# Values estimated by a neural network for possibly hypothetical materials (not first-principles results)

ML-DFT-r2SCAN run on Mg in the W matrix (T = 650 K) finished: GB segregation free energy = -0.76 eV